Properties predicted by machine learning:

amorphous Ge26Si26Sb8Se29Te11 by ML-HSE (remark: a learned potential made the glass) => predicted gap without tail states 1.65 eV
glassy Ge$_{5}$Se$_{29}$Si$_{35}$Te$_{31}$ by ML-r²SCAN+D3 (remark: a learned potential made the glass) => predicted gap without tail states 1.66 eV
amorphous Al40Si34Y26 oxide by ML-r²SCAN (remark: a learned potential made the glass) => predicted bandgap energy with band tails included 4.52 eV
glassy Si$_{0.69}$Al$_{0.21}$Ta$_{0.1}$O$_{1.945}$ by ML-HSE (remark: a learned potential made the glass) => predicted bandgap energy with band tails included 5.24 eV
glassy Ga$_{7}$Ge$_{23}$S$_{4}$Se$_{66}$ by ML-r²SCAN+D3 (remark: a learned potential made the glass) => predicted gap without tail states 1.68 eV
glassy Al$_{27}$Ge$_{10}$Te$_{63}$ by ML-HSE (remark: a learned potential made the glass) => predicted gap without tail states 1.65 eV
glassy Ge$_{10}$Sb$_{52}$Se$_{38}$ by ML-HSE (remark: a learned potential made the glass) => predicted gap without tail states 1.38 eV
glassy Ga$_{29}$S$_{45}$Sb$_{26}$ by ML-r²SCAN+D3 (remark: a learned potential made the glass) => predicted gap without tail states 1.58 eV
amorphous As21Ge12Se67 by ML-HSE (remark: a learned potential made the glass) => predicted gap without tail states 2.33 eV
glassy Si$_{0.82}$Ta$_{0.18}$O$_{x}$N$_{y}$ (N/(N+O) = 0.26) by ML-r²SCAN (remark: a learned potential made the glass) => predicted bandgap energy with band tails included 2.49 eV
glassy Si$_{0.73}$Ta$_{0.21}$Al$_{0.06}$O$_{x}$N$_{y}$ (N/(N+O) = 0.22) by ML-r²SCAN (remark: a learned potential made the glass) => predicted bandgap energy with band tails included 2.63 eV
glassy Ge$_{27}$S$_{4}$Te$_{69}$ by ML-r²SCAN+D3 (remark: a learned potential made the glass) => predicted gap without tail states 0.94 eV
glassy Sb$_{11}$Se$_{70}$Si$_{19}$ by ML-r²SCAN+D3 (remark: a learned potential made the glass) => predicted gap without tail states 1.86 eV
glassy Ga$_{81}$Ge$_{6}$S$_{6}$Sb$_{7}$ by ML-r²SCAN+D3 (remark: a learned potential made the glass) => predicted gap without tail states 1.57 eV
glassy Ge$_{0.5}$Si$_{0.32}$Ti$_{0.1}$Y$_{0.08}$O$_{1.96}$ by ML-r²SCAN (remark: a learned potential made the glass) => predicted bandgap energy with band tails included 3.75 eV
glassy Al$_{0.58}$Si$_{0.37}$Ta$_{0.05}$O$_{x}$N$_{y}$ (N/(N+O) = 0.15) by ML-r²SCAN (remark: a learned potential made the glass) => predicted bandgap energy with band tails included 3.50 eV
glassy As$_{27}$Ga$_{6}$Te$_{67}$ by ML-r²SCAN+D3 (remark: a learned potential made the glass) => predicted gap without tail states 0.95 eV
glassy Si$_{0.88}$Mg$_{0.12}$O$_{1.88}$ by ML-HSE (remark: a learned potential made the glass) => predicted bandgap energy with band tails included 5.84 eV
amorphous Si73Al18La9 oxide by ML-r²SCAN (remark: a learned potential made the glass) => predicted bandgap energy with band tails included 4.43 eV
glassy Si$_{0.62}$Al$_{0.3}$La$_{0.08}$O$_{x}$N$_{y}$ (N/(N+O) = 0.17) by ML-r²SCAN (remark: a learned potential made the glass) => predicted bandgap energy with band tails included 3.55 eV
glassy La$_{0.41}$Sr$_{0.32}$Ta$_{0.21}$Ge$_{0.06}$O$_{1.58}$ by ML-HSE (remark: a learned potential made the glass) => predicted bandgap energy with band tails included 4.86 eV
glassy As$_{8}$Ge$_{11}$S$_{72}$Si$_{9}$ by ML-r²SCAN+D3 (remark: a learned potential made the glass) => predicted gap without tail states 2.48 eV
glassy As$_{16}$Ge$_{13}$Mg$_{9}$S$_{62}$ by ML-HSE (remark: a learned potential made the glass) => predicted gap without tail states 3.03 eV
amorphous Si67Au21Ta12 oxynitride with 27% N by ML-HSE (remark: a learned potential made the glass) => predicted bandgap energy with band tails included 3.27 eV
glassy Y$_{0.38}$Si$_{0.25}$Ti$_{0.22}$Al$_{0.15}$O$_{1.735}$ by ML-r²SCAN (remark: a learned potential made the glass) => predicted bandgap energy with band tails included 3.47 eV
glassy As$_{63}$Se$_{32}$Si$_{5}$ by ML-r²SCAN+D3 (remark: a learned potential made the glass) => predicted gap without tail states 1.49 eV
glassy Ta$_{0.53}$Si$_{0.34}$La$_{0.13}$O$_{2.2}$ by ML-r²SCAN (remark: a learned potential made the glass) => predicted bandgap energy with band tails included 3.86 eV
glassy Al$_{0.51}$Ge$_{0.21}$Sc$_{0.18}$Sr$_{0.1}$O$_{1.555}$ by ML-HSE (remark: a learned potential made the glass) => predicted bandgap energy with band tails included 5.08 eV
glassy As$_{23}$Si$_{7}$Te$_{70}$ by ML-HSE (remark: a learned potential made the glass) => predicted gap without tail states 1.35 eV
glassy As$_{21}$Ge$_{21}$Se$_{21}$Te$_{37}$ by ML-HSE (remark: a learned potential made the glass) => predicted gap without tail states 1.55 eV
glassy Ga$_{3}$Ge$_{12}$Se$_{6}$Si$_{6}$Te$_{73}$ by ML-r²SCAN+D3 (remark: a learned potential made the glass) => predicted gap without tail states 1.01 eV
glassy Ti$_{0.66}$Si$_{0.34}$O$_{2}$ by ML-HSE (remark: a learned potential made the glass) => predicted bandgap energy with band tails included 4.17 eV